Surrogate-model predictions

HfMo2(111) [Fd-3m] deposited on PrMg(100) [Pm-3m] | ML-predicted r2SCAN+rVV10 | interface separation energy 3.31 J/m^2
gallium arsenide (110) [F-43m] deposited on KNdS2(0001) [R-3m] | ML-predicted r2SCAN+rVV10 | interface separation energy 0.25 J/m^2
bismuth triiodide (01-12) [R-3] deposited on LaAsTe(001) [Pnma] | ML-predicted r2SCAN+rVV10 | interface separation energy 0.83 J/m^2
thulium(0001) [P6_3/mmc] deposited on Nb3Te(100) [Pm-3n] | ML-predicted r2SCAN+rVV10 | interface separation energy 3.03 J/m^2
nickel monoaluminide (110) [Pm-3m] deposited on cesium lead fluoride (110) [Pm-3m] | ML-predicted r2SCAN+rVV10 (remark: this method failed a lab check: work of separation) | interface separation energy 0.83 J/m^2
tungsten(100) [Im-3m] deposited on barium selenide (100) [Fm-3m] | ML-predicted r2SCAN+rVV10 (remark: this method failed a lab check: work of separation) | interface separation energy 1.34 J/m^2
Ba5Nb4O15(0001) [P-3m1] deposited on germanium(110) [Fd-3m] | ML-predicted r2SCAN+rVV10 | interface separation energy 0.37 J/m^2
trinickel diselenide (10-11) [R32] deposited on magnesium antimonate (100) [P4_2/mnm] | ML-predicted r2SCAN+rVV10 (remark: this method failed a lab check: work of separation) | interface separation energy 0.67 J/m^2
LiZn(111) [Fd-3m] deposited on vanadium(110) [Im-3m] | ML-predicted r2SCAN+rVV10 | interface separation energy 2.56 J/m^2
Ca4Sb2O(001) [I4/mmm] deposited on NiSi3P4(100) [I-42m] | ML-predicted r2SCAN+rVV10 | interface separation energy 0.63 J/m^2
platinum(001)/diamond-structured carbon(111) interface | ML-predicted r2SCAN+rVV10 (remark: this method failed its lab check) | work of interfacial separation per unit area 2.27 J/m^2
potassium(100) [Im-3m] deposited on SRO(010) [Pnma] | ML-predicted r2SCAN+rVV10 | interface separation energy 2.13 J/m^2
Co2AlSi2(01-11) [P-3m1] deposited on strontium tungstate (101) [I4_1/a] | ML-predicted r2SCAN+rVV10 (remark: this method failed a lab check: work of separation) | interface separation energy 0.7 J/m^2
Amm2 BaTiO3(100) on P-3m1 Pr2O2Se(01-11) | ML-predicted r2SCAN+rVV10 | interface separation energy 1.52 J/m^2
palladium monosilicide (101) [Pnma] deposited on dinickel boride (101) [I4/mcm] | ML-predicted r2SCAN+rVV10 | interface separation energy 3.55 J/m^2
BaNb7O9(001) [P4/mmm] deposited on niobium arsenide (103) [I4_1md] | ML-predicted r2SCAN+rVV10 | interface separation energy 1.09 J/m^2